Output of a DFT surrogate for real and hypothetical materials (not simulated directly):

ML-r²SCAN run on LuMg₃Ga₁₃Ni₂Sn [R32] finished: CIELAB lightness = 88.3
ML-r²SCAN run on Sr₃Pd₄Ga₂ [C2/m] finished: CIELAB lightness = 77.9
ML-r²SCAN run on Mg₃IrPd₂In₃ [P-62m] finished: CIELAB lightness = 81.9
ML-r²SCAN run on PtNi₃Ge₄ [Pm] finished: CIELAB lightness = 78.4
ML-r²SCAN run on Zr₅Sc₃Sn₂As₂ [Fmmm] finished: CIELAB lightness = 74.7
ML-r²SCAN run on HfSc₂Cu₄Si₄ [Immm] finished: CIELAB lightness = 76.1
ML-r²SCAN run on MgCaRhCu [Amm2] finished: CIELAB lightness = 79.2
ML-r2SCAN+rVV10 run on Ce₄SiS₃ [Cmmm] finished: CIELAB lightness = 64.0
ML-r²SCAN run on La₁₅AlGa₇As₂Rh₃ [Imm2] finished: CIELAB lightness = 77.3
ML-r²SCAN run on Sr₃Ca₁₆YMg₂ [P4/mmm] finished: CIELAB lightness = 87.8
ML-r²SCAN run on CuPd₃S₆ [R3] finished: CIELAB lightness = 79.7
ML-r²SCAN run on W6GeS2 [P-62m] finished: CIELAB lightness = 78.5
ML-r²SCAN run on Cu₂InTi [P2₁/m] finished: CIELAB lightness = 76.4
ML-r²SCAN run on Ba₂Ca₆Hf [C2/m] finished: CIELAB lightness = 81.8
ML-r²SCAN run on DyPd₄As₂ [P4₂/mnm] finished: CIELAB lightness = 76.8
ML-r²SCAN run on Y₅Te₂S₅ [C2/m] finished: CIELAB lightness = 52.9